# Estimates from a network trained on simulations for known or invented materials (not first-principles results)

## tetragonal CdZnSi2P4 (space group I-4, No. 82), H_i
an ML model of the study of a defect (r2SCAN, against HSE06's band edges) results
remark: further charges may be stable
defect's formation energy in mid-gap, under the growth that favours it: 1.55 eV

## orthorhombic Ca8B5N10I (space group Imma, No. 74), V_N, in the growth that favours it most
ML-r2SCAN with HSE06 band edges results
remark: further charges may be stable
formation energy with Fermi level in mid gap: 0.18 eV

## monoclinic CaCS3 (space group C2/m, No. 12), Li_Ca, in the growth that favours it most
ML-r2SCAN with HSE06 band edges results
remark: further charges may be stable
formation energy with Fermi level in mid gap: 0.16 eV

## triclinic Mg2Ta2Zn2WO12 (space group P-1, No. 2), O_i, in the growth that favours it most
ML-r2SCAN+rVV10 with HSE06 band edges results
remark: further charges may be stable
formation energy with Fermi level in mid gap: 2.76 eV